Output of a DFT surrogate (not first-principles results):

## monoclinic MnCo3Al4 [C2/m]
ML-r2SCAN meta-GGA results
energy of formation: -0.4 eV per atom